Crystal  Space group  Functional  ωp [eV]
Mn3FeRh12  P4/mmm  ML-r2SCAN  4.48
Sr2RuAl2  R-3m  ML-r2SCAN  3.45
Sr5La5Sc3Al3  P-43m  ML-r2SCAN  1.34
Hf2Co2Te9Ir  P-1  ML-r2SCAN+rVV10  1.84
CaPtAu2  P4/mmm  ML-r2SCAN  4.64
Co5Ni4Rh  P1  ML-r2SCAN  5.33
Sr6Ni9Sn12Pd2Rh  P-4m2  ML-r2SCAN  4.07
Ba2SrAg3  P4/mmm  ML-r2SCAN  4.29